crystal	symmetry	system	theory	surface energy [J/m2]
Sn<sub>2</sub>O (10-11) surface	P-3m1	-	ML-DFT-r2SCAN	0.27
Y<sub>3</sub>O<sub>2</sub>(SeO<sub>3</sub>)<sub>2</sub>Cl (10-10) surface	P6<sub>3</sub>mc	-	ML-DFT-r2SCAN	0.67
HfMnNb<sub>2</sub> (111) surface	Amm2	-	ML-DFT-r2SCAN	2.13
Ta<sub>2</sub>Ir<sub>5</sub>Si (001) surface	Pmm2	-	ML-DFT-r2SCAN	1.95
Na<sub>2</sub>CaCdAs<sub>2</sub> (111) surface	Pmc2<sub>1</sub>	-	ML-r2SCAN+rVV10	0.72
Sr<sub>3</sub>CuFe<sub>2</sub>O<sub>8</sub> (100) surface	Pmm2	-	ML-DFT-r2SCAN	1.13
CaLa2O4	Pnma	(001) surface	ML-DFT-r2SCAN	0.71
SrLaYHfO<sub>6</sub> (20-1) surface	P2<sub>1</sub>	-	ML-DFT-r2SCAN	1.30
GdOF (013) surface	Fddd	-	ML-DFT-r2SCAN	0.81
Li4Si3Te5W2S9	P212121	(110) surface	ML-r2SCAN+rVV10	0.29
Bi2(TeO3)2(TeO4)	C2/c	(110) surface	ML-DFT-r2SCAN	0.41
Y<sub>4</sub>Zn<sub>3</sub>Cu<sub>3</sub>As<sub>4</sub>Pd<sub>8</sub> (001) surface	P4/mmm	-	ML-DFT-r2SCAN	1.15
LiZn<sub>5</sub>Mn<sub>12</sub>O<sub>30</sub> (71-2) surface	Cm	-	ML-DFT-r2SCAN	1.09
Pb3InSb4O14	C2	(11-1) surface	ML-DFT-r2SCAN	0.74
MgP2	P21/c	(111) surface	ML-r2SCAN+rVV10	0.78
Dy3Mn7B2	R-3m	(11-26) surface	ML-DFT-r2SCAN	1.70
Tl<sub>2</sub>Zr<sub>5</sub>O<sub>11</sub> (100) surface	C2/m	-	ML-r2SCAN+U+rVV10	0.38
Sr<sub>3</sub>La<sub>12</sub>Ta<sub>24</sub>Ni<sub>3</sub>S<sub>26</sub> (104) surface	I4/mmm	-	ML-r2SCAN+rVV10	1.34
LiTaO3	R-3	(0001) surface	ML-DFT-r2SCAN	0.41
Ni<sub>6</sub>Mo<sub>2</sub>O<sub>9</sub> (10-1) surface	C2/m	-	ML-DFT-r2SCAN	1.06
Co<sub>2</sub>Be<sub>2</sub>Al (001) surface	P4/mmm	-	ML-DFT-r2SCAN	2.30
Ti<sub>2</sub>RhAu (212) surface	P4/mmm	-	ML-DFT-r2SCAN	1.84
AgCr5S8	C2/m	(30-2) surface	ML-r2SCAN+rVV10	0.84
Ca<sub>2</sub>Cu<sub>14</sub>Ni<sub>7</sub>Ir (411) surface	I4/mmm	-	ML-r2SCAN+rVV10	1.94
Ni<sub>6</sub>Pd<sub>2</sub>N (100) surface	Fm-3m	-	ML-DFT-r2SCAN	1.94
Ag6CoF8	Fm-3m	(210) surface	ML-DFT-r2SCAN	0.45
FeRh<sub>5</sub> (110) surface	Cmmm	-	ML-DFT-r2SCAN	2.55
LiCd<sub>2</sub>GaS<sub>4</sub> (001) surface	I-42m	-	ML-r2SCAN+rVV10	0.78
MgCr<sub>9</sub>Te<sub>10</sub> (0001) surface	P-3m1	-	ML-DFT-r2SCAN	0.27
Ca<sub>3</sub>In<sub>3</sub>Ge<sub>5</sub> (10-10) surface	P6<sub>3</sub>mc	-	ML-r2SCAN+rVV10	0.81
In<sub>3</sub>Ga<sub>4</sub> (103) surface	I4/mmm	-	ML-DFT-r2SCAN	0.41
Hg<sub>7</sub>In<sub>32</sub>IrS<sub>24</sub> (001) surface	P1	-	ML-r2SCAN+rVV10	0.45